| crystal | symmetry | method | hole effective mass mp* [m_e] |
|---|---|---|---|
| SbPb2F9 | Cc | ML-r2SCAN+rVV10 | 4.8 |